Surrogate-model predictions

| formula | symmetry | system | theory | result |
|---|---|---|---|---|
| ordered Hf0.5Zr0.5O2 | Pc | Cd at the Hf position next to Cd at the Hf position, long-range-ordered alloy | surrogate HSE06 | Eb (Cd_Hf⁺ + Cd_Hf⁺ → (Cd_Hf–Cd_Hf)²⁺, energy cost of separating the pair) 0.54 eV |
| zinc oxide | - | O antisite on the Zn site next to Cr at an interstitial site | estimated HSE06 | Eb (neutral pair from neutral constituents, energy cost of separating the pair) 4.1 eV |
| gallium nitride | - | Ag at the Ga position next to P at the N position | estimated HSE06 | Eb (Ag_Ga²⁻ + P_N⁰ → (Ag_Ga–P_N)²⁻, energy cost of separating the pair) 0.15 eV |
| hafnium oxide | Pca21 | Y at the Hf position next to the Hf self-interstitial | ML-HSE06 | Eb (Y_Hf⁻ + Hf_i⁰ → (Y_Hf–Hf_i)⁻, energy cost of separating the pair) 0.35 eV |
| beta-silicon nitride | P63/m | Hf at the Si position next to Sr at the Si position | surrogate HSE06 | Eb (n-type limit, EF = Ec, energy cost of separating the pair) -1.45 eV |
| corundum (alumina) | - | Ge at the Al position next to Mo at the Al position | ML-HSE06 | Eb (Ge_Al⁺ + Mo_Al³⁺ → (Ge_Al–Mo_Al)⁴⁺, energy cost of separating the pair) -1.45 eV |
| silicon | - | substitutional Mg dopant next to Be at an interstitial site | ML-estimated HSE06 | Eb (neutral pair from neutral constituents, energy cost of separating the pair) 2.54 eV |
| rutile SnO2 | P42/mnm | As on O's site next to interstitial vanadium (V, which isn't a vacancy) | estimated HSE06 | Eb (As_O⁺ + vanadium_i³⁺ → (As_O–vanadium_i)⁴⁺, energy cost of separating the pair) -0.14 eV |
| 4H-SiC | P63mc | Pd on C's site next to interstitial N | ML-estimated HSE06 | Eb (Pd_C⁻ + N_i⁰ → (Pd_C–N_i)⁻, energy cost of separating the pair) 1.52 eV |
| cadmium telluride | - | W at the Cd position next to a Cd vacancy | surrogate HSE06 | Eb (W_Cd⁺ + V_Cd²⁻ → (W_Cd–V_Cd)⁻, energy cost of separating the pair) 0.63 eV |
| c-indium oxide | - | Ca at the In position next to Hf at the In position | surrogate HSE06 | Eb (Fermi level at the host's own trapped hole's level, energy cost of separating the pair) 0.01 eV |
| 2H-molybdenum disulfide | P63/mmc | Fe at an interstitial site next to N at an interstitial site | ML-HSE06 | Eb (Fe_i⁺ + N_i⁻ → (Fe_i–N_i)⁰, energy cost of separating the pair) 1.23 eV |